Rough figures, taken from calculations and perturbed at random

We ran approximate HSE06 on Ag occupying one Cd site adjacent to P occupying one Te site in zinc-blende CdTe and found that its -1/-2 thermodynamic level (from VBM) is 0.78 eV.

We ran approximate HSE06 on the F_O-W_Hf pair in HfZrO4 in Pc (an ordered alloy) and found that its binding energy (attraction positive) for F_O(+1) + W_Hf(+2) → F_O–W_Hf(+3) is -0.21 eV.

When one C atom in place of a host Si atom and Mg on the Si sublattice on neighbouring sites in 4H-SiC in P63mc is calculated with approximate HSE06, the binding energy (positive if they attract) (C_Si(0) + Mg_Si(+1) → C_Si–Mg_Si(+1)) is 0.89 eV.

We ran approximate HSE06 on C on B's site next to interstitial H in BN in F-43m and found that its E(0/-2) − E_VBM is 5.5 eV.

When Ge on the Ga site paired with interstitial F in wurtzite GaN is calculated with approximate HSE06, the thermodynamic +2/0 level above the valence band is 0.34 eV.

We ran approximate HSE06 on the Sb interstitial in the +1 charge state in InGaAs2 in P-4m2 (ordered zinc-blende) (remark: The search reached its limit of time before it had tried every likely hop, so a lower path is likelier than usual) and found that its energy barrier for diffusion (excluding formation) (along [1 0 0]) is 0.96 eV.

We ran approximate HSE06 on the nearest-neighbour configuration of the Mg-on-C substitution and Be substituting for C in diamond and found that its thermodynamic charge transition level (+1/0) from the valence band is 0.01 eV.

When Zn on Ga's site next to a vacancy of Ga in zinc-blende GaAs is calculated with approximate HSE06 (remark: Zn_Ga–v_Ga can rearrange into a lower defect), the -2/-3 ionization level above the VBM is 0.87 eV.

We ran approximate HSE06 on interstitially diffusing P in charge state -1 in AlN in P63mc (wurtzite) and found that its hopping barrier for long-range diffusion (in all three dimensions) is 1.58 eV.

We ran approximate HSE06 on an aluminum atom occupying a zinc site next to a V_Te vacancy in zinc-blende ZnTe (remark: Al_Zn–v_Te can rearrange into a lower defect) and found that its +3/+1 charge-state transition energy above the VBM is 0.05 eV.

We ran approximate HSE06 on F occupying one O site next to substitutional N on the O site in HfSiO4 in I41/amd and found that its binding energy (positive if they attract) (F_O(+1) + N_O(+2) → F_O–N_O(+3)) is -0.54 eV.

When Li on the Ga sublattice as a nearest neighbour of substitutional Li on the Ga site in β-Ga2O3 is calculated with approximate HSE06 (remark: Li_Ga–Li_Ga(-4) may not be converged), the complex binding energy, Li_Ga(-2) + Li_Ga(-2) → Li_Ga–Li_Ga(-4) is -1.53 eV.

We ran approximate HSE06 on interstitial Mn with charge +2 in monoclinic HfO2 (unpaired electrons: 3) (remark: If the spin changes on the way, to 5 unpaired electrons, the barrier in r2SCAN could be as low as 2.97 eV; If the spin changes on the way, to 5 unpaired electrons, the barrier in HSE06 could be as low as 2.69 eV) and found that its migration barrier (along [1 0 1]) is 3.37 eV.

We ran approximate HSE06 on one H atom in an interstitial position with Na occupying one Cu site as its nearest neighbour in cuprite Cu2O and found that its binding energy at E_F = mid-gap is 0.12 eV.

We ran approximate HSE06 on a nearest-neighbor pair of interstitial hydrogen and germanium substituting for aluminum in sapphire (Al2O3) and found that its energy of the 0/-1 transition above the valence band top is 6.06 eV.

We ran approximate HSE06 on a complex of a N_O substitution and sulfur at an oxygen site in α-quartz SiO2 and found that its binding energy (positive if they attract) (N_O(-1) + S_O(0) → N_O–S_O(-1)) is 0.34 eV.